Estimated by a model fitted to DFT

compound; theory; remark; work of separation (WoS) [J/m2]
Fm-3m Ba2MgWO6 (111) with a Fm-3m Ca (111) overlayer; estimated r2SCAN+rVV10; this method failed a lab check: work of separation; 1.85